Machine-learning estimates, not calculations

Q: What does ML-estimated r²SCAN+rVV10 give for the Pm-3m HfIr3(100)/Pm-3m barium stannate (100) interface (remark: this method failed a lab check: work of separation)?
A: The ideal work of separation is 2.7 J/m^2.

Q: What does ML-estimated r²SCAN+rVV10 give for the C2/m Pt3Si(110)/P4mm barium titanate (100) interface (remark: this method failed a lab check: work of separation)?
A: The ideal work of separation is 1.6 J/m^2.

Q: What does ML-estimated r²SCAN+rVV10 give for the Imma BaAg2(011)/I-42m Cu2ZnSiTe4(110) interface (remark: this method failed a lab check: work of separation)?
A: The ideal work of separation is 1 J/m^2.

Q: What does ML-estimated r²SCAN+rVV10 give for the Pm-3m HoHg(110)/Cc Cu2SiS3(010) interface (remark: this method failed a lab check: work of separation)?
A: The ideal work of separation is 2 J/m^2.

Q: What does ML-estimated r²SCAN+rVV10 give for Cu(001) on SrMoO4(112) (scheelite structure) (remark: this method failed a lab check: a work of adhesion's change between two substrates)?
A: The ideal work of separation is 0.8 J/m^2.

Q: What does ML-estimated r²SCAN+rVV10 give for P63mc Ru7B3(10-10) on R-3c Ga2O3(01-12) (remark: this method failed a lab check: work of separation)?
A: The ideal work of separation is 1.9 J/m^2.

Q: What does ML-estimated r²SCAN+rVV10 give for the Cmcm sodium tetrafluoroaluminate (010)/Pnma dicalcium silicate (010) interface?
A: The ideal work of separation is 0.8 J/m^2.

Task: estimate the ML-estimated r²SCAN+rVV10 result for Au(001) on ReO3(110) (rhenium trioxide structure) (remark: this method has passed no lab check, and failed one on pairs that react).
Answer: ideal work of separation 0.5 J/m^2

Task: estimate the ML-estimated r²SCAN+rVV10 result for the I4_1/amd dimolybdenum nitride (100)/I4/mmm bismuth oxyselenide (101) interface (remark: this method failed a lab check: work of separation).
Answer: ideal work of separation 1.7 J/m^2

Task: estimate the ML-estimated r²SCAN+rVV10 result for the I4/m Nb5Te4(110)/P-43m Cu3VS4(100) interface (remark: this method failed a lab check: work of separation).
Answer: ideal work of separation 0.8 J/m^2

Q: What does ML-estimated r²SCAN+rVV10 give for the P6_3/mmc PtSb(10-10)/Pnma titanium monoboride (101) interface?
A: The ideal work of separation is 3.4 J/m^2.

Q: What does ML-estimated r²SCAN+rVV10 give for rhenium(0001) on top of Si-terminated lanthanum oxyorthosilicate (010) (X1 oxyorthosilicate type) (remark: this method failed a lab check: a work of adhesion's change between two substrates)?
A: The ideal work of separation is 1.1 J/m^2.

Q: What does ML-estimated r²SCAN+rVV10 give for the Fm-3m scandium antimonide (100)/I-4 trinickel phosphide (110) interface?
A: The ideal work of separation is 1.9 J/m^2.

Q: What does ML-estimated r²SCAN+rVV10 give for the Fd-3m MgCu2(110)/Pnma dinickel silicide (100) interface?
A: The ideal work of separation is 3.6 J/m^2.

Q: What does ML-estimated r²SCAN+rVV10 give for the Pm-3m VRh3(100)/P4_2/nmc hafnium oxide (100) interface (remark: this method failed a lab check: work of separation)?
A: The ideal work of separation is 2.2 J/m^2.

Q: What does ML-estimated r²SCAN+rVV10 give for P-4m2 Si3Ge(112) [diamond structure (110)] on Pnma LaRhO3(100)?
A: The ideal work of separation is 3.3 J/m^2.

Task: estimate the ML-estimated r²SCAN+rVV10 result for the Fm-3m sodium bromide (100)/P2_12_12_1 arsenic pentoxide (100) interface.
Answer: ideal work of separation 0.6 J/m^2

Q: What does ML-estimated r²SCAN+rVV10 give for the Pm-3m VTc(110)/Pmmn copper germanide (001) interface?
A: The ideal work of separation is 3.6 J/m^2.

Task: estimate the ML-estimated r²SCAN+rVV10 result for the I4_1/amd tin(110)/Pnma yttrium fluoride (010) interface (remark: this method failed a lab check: work of separation).
Answer: ideal work of separation 0.3 J/m^2

Task: estimate the ML-estimated r²SCAN+rVV10 result for P63/mmc V2AlC(10-10) on Fm-3m InTe(111).
Answer: ideal work of separation 1.1 J/m^2

Q: What does ML-estimated r²SCAN+rVV10 give for R3m KNO3(11-20) on F-43m BeSe(110)?
A: The ideal work of separation is 0.5 J/m^2.

Q: What does ML-estimated r²SCAN+rVV10 give for titanium aluminide (101) on top of lithium oxide (110) (antifluorite type) (remark: this method failed a lab check: a work of adhesion's change between two substrates)?
A: The ideal work of separation is 1.4 J/m^2.

Q: What does ML-estimated r²SCAN+rVV10 give for the P4/nmm thulium oxyiodide (001)/P-43m copper tantalum selenide (100) interface?
A: The ideal work of separation is 0.5 J/m^2.

Q: What does ML-estimated r²SCAN+rVV10 give for P63mc ZnS(0001)A [4H polytype] on Fm-3m BaF2(111)?
A: The ideal work of separation is 0.6 J/m^2.

Task: estimate the ML-estimated r²SCAN+rVV10 result for the Pnnm platinum digermanide (010)/P4/mmm PdHg(101) interface.
Answer: ideal work of separation 1.9 J/m^2

Q: What does ML-estimated r²SCAN+rVV10 give for the Fm-3m copper(110)/I-42d silica(101) interface (remark: this method failed a lab check: work of separation)?
A: The ideal work of separation is 1.7 J/m^2.

Q: What does ML-estimated r²SCAN+rVV10 give for the F-43m boron arsenide (100)/Fm-3m terbium nitride (100) interface?
A: The ideal work of separation is 2.4 J/m^2.

Task: estimate the ML-estimated r²SCAN+rVV10 result for the Fm-3m cobalt(110)/R-3m potassium bismuth sulfide (11-20) interface (remark: this method failed a lab check: work of separation).
Answer: ideal work of separation 1.6 J/m^2

Q: What does ML-estimated r²SCAN+rVV10 give for the I4_1/amd molybdenum monoboride (001)/Fm-3m hafnium carbide (100) interface?
A: The ideal work of separation is 3 J/m^2.

Task: estimate the ML-estimated r²SCAN+rVV10 result for the Pm-3m TmAu(110)/Fm-3m germanium telluride (110) interface (remark: this method failed a lab check: work of separation).
Answer: ideal work of separation 1.7 J/m^2

Q: What does ML-estimated r²SCAN+rVV10 give for Fm-3m ThP(100) on Cmc21 SrBi2Ta2O9(100) (remark: this method failed a lab check: work of separation)?
A: The ideal work of separation is 2.3 J/m^2.

Task: estimate the ML-estimated r²SCAN+rVV10 result for the P6_3/mmc titanium(10-10)/Fm-3m nickel(110) interface.
Answer: ideal work of separation 5.7 J/m^2